ML-r2SCAN+rVV10 predicts that CuIrBr6 (P-31c) has a bulk modulus K of 22.8 GPa.
ML-r2SCAN+rVV10 with HSE06 band edges predicts that Ce(111) on BN(110) (zinc blende structure) has an n-type Schottky barrier of 2.87 eV.
ML-r²SCAN predicts that the (101) surface of barium zincate (Pnma) (from the bulk band edges) has an E_vac − E_VBM of 4.00 eV.
ML-r²SCAN gives Sc2AsSe (P4/mmm) a Drude plasma energy ħΩ_p of 4.59 eV.
ML-r²SCAN predicts that the interface between AlRh and a-ZrO2 (remark: a learned potential made the glass) has an unrelaxed work of separation of 2.08 J m⁻².
ML-r2SCAN with HSE06 band edges predicts that a FePt3/diamond(111) stack (remark: this method failed a lab check) has an n-type Schottky barrier of 4.28 eV.
ML-RPBE predicts that the (11-20) surface of YTi3Ni3As4 (P-6m2) has a DFT-RPBE adsorption energy E_ads of H of -0.81 eV.
ML-r²SCAN gives the interface between V3Hf and a-HfO2 (remark: a learned potential made the glass) an unrelaxed work of separation of 3.82 J m⁻².